Crystal	Space group	Theory	Remark	Result
RaNd3Mn4O12	Im-3m	ML-hybrid DFT (HSE06)	4f levels left out	predicted band gap 0.0 eV
CaMg2–Ge(110) interface	-	ML-r²SCAN with HSE06 band edges	this method failed a lab check	E_c − E_F at the interface 0.5 eV
I-4 Cu2ZnGeTe4(001) on P63/mmc NiSb(10-10)	-	ML-r²SCAN+rVV10	this method failed a lab check	work of separation per unit area 0.9 J m⁻²
BaCe2CuS5	I4/mcm	ML-TASK	-	predicted band gap 0.0 eV